Surrogate-model predictions

Fm-3m Ag(111) on P63/mmc BaAgP(0001); surrogate r2SCAN+rVV10 (remark: this method failed a lab check: work of separation); work of interfacial separation: 0.72 J/m2
cubic Au(110)/tetragonal BaS<sub>3</sub>(100) interface; surrogate r2SCAN+rVV10 (remark: this method failed a lab check: work of separation); work of interfacial separation: 0.93 J/m2